Surrogate-model predictions

compound; space group; system; theory; result
hexagonal La2O3; -; V_O defect immediately neighbouring a single C atom replacing La; ML-HSE06; binding energy (Fermi level at the conduction band's bottom) 0.73 eV
α-Al2O3; -; nearest-neighbour pair of an extra Co atom between lattice sites and Lu occupying one Al site; ML-HSE06; energy gain upon Lu_Al(0) + Co_i(+3) → Lu_Al–Co_i(+3) 0.26 eV
zinc-blende InP; -; nearest-neighbour pair of the K_i defect and P at a site normally held by In; surrogate HSE06; neutral complex dissociation energy 0.47 eV
bixbyite Y2O3; -; complex of substitutional Ge on the Y sublattice and P in place of one O atom; ML-predicted HSE06; binding energy with the Fermi level at mid-gap 2.18 eV
tetragonal SrTiO3; -; vacancy of O next to interstitial Be; ML-HSE06; neutral complex dissociation energy -0.08 eV
HfZrO4; Pc; La_Hf-Cr_i pair, an ordered alloy; ML-predicted HSE06; binding energy (positive if they attract) (La_Hf(-1) + Cr_i(+3) → La_Hf–Cr_i(+2)) 0.74 eV
c-Si; -; Mg_Si substitution next to P in place of one Si atom; surrogate HSE06; pair binding energy (Mg_Si(-1) + P_Si(+1) → Mg_Si–P_Si(0)) 1.22 eV
rutile SnO2; P42/mnm; C_O-Co_i complex; surrogate HSE06; binding energy (positive if they attract) (C_O(+2) + Co_i(+1) → C_O–Co_i(+3)) -0.09 eV